* a-ZrO2 with a crystalline Zr3WC4 overlayer: ML-DFT (r2SCAN) (remark: a learned potential made the glass) rigid work of separation 2.01 J/m²
* a-SiO2 with a BiY overlayer: ML-DFT (r2SCAN) (remark: a learned potential made the glass) rigid work of separation 0.88 J/m²
* a-ZrO2 with a Co3Cr overlayer: ML-DFT (r2SCAN) (remark: a learned potential made the glass) rigid work of separation 2.33 J/m²
* a-HfO2 with a crystalline Nb3TiN4 overlayer: ML-DFT (r2SCAN) (remark: a learned potential made the glass) rigid work of separation 1.95 J/m²